Estimates for ideal, clean interfaces

We ran estimated r2SCAN+rVV10 on Rh(001)/Ni₂Si(100) (Co2Si structure) (remark: this method has passed no lab check, and failed one on pairs that react) and found that its work of separation is 4.39 J/m². We ran estimated r2SCAN+rVV10 on F4̄3m ZrCoBi(100) deposited on Fd3̄m MgRh₂O₄(100) and found that its work of separation is 3.86 J/m². When I4/mcm Fe₂B(001) deposited on P6₃/mmc Re(0001) is calculated with estimated r2SCAN+rVV10, the work of separation is 5.16 J/m². We ran estimated r2SCAN+rVV10 on Fm3̄m Co₂MnAl(110) deposited on I4/mmm La₂BiO₂(103) and found that its work of separation is 1.75 J/m². When P2₁3 PdGa(110) deposited on Fd3̄m SrPd₂(111) is calculated with estimated r2SCAN+rVV10, the work of separation is 2.45 J/m². We ran estimated r2SCAN+rVV10 on Cmcm CaAg(010) deposited on Fm3̄m LiF(100) (remark: this method failed a lab check: work of separation) and found that its work of separation is 0.47 J/m². We ran estimated r2SCAN+rVV10 on Im3̄m Ta(100) deposited on Pm3̄n V₃Sb(100) and found that its work of separation is 4.36 J/m². We ran estimated r2SCAN+rVV10 on I4/mmm TaNi₂(001) deposited on P3m1 CuScS₂(112̄0) (remark: this method failed a lab check: work of separation) and found that its work of separation is 2.18 J/m². We ran estimated r2SCAN+rVV10 on Fm3̄m Cu(100) deposited on R3̄m PtCoO₂(0001) and found that its work of separation is 5.23 J/m². When P6₃/mmc PdTe(101̄1) deposited on P3̄m1 La₂O₂S(0001) is calculated with estimated r2SCAN+rVV10 (remark: this method failed a lab check: work of separation), the work of separation is 0.65 J/m². We ran estimated r2SCAN+rVV10 on R3̄ ZnSnF₆(112̄0) deposited on I4/mmm Sr₄As₂O(101) and found that its work of separation is 1.46 J/m². When Pm-3m NdZn(100) on Pnma ZrPtGe(100) is calculated with estimated r2SCAN+rVV10, the work of separation is 3.18 J/m².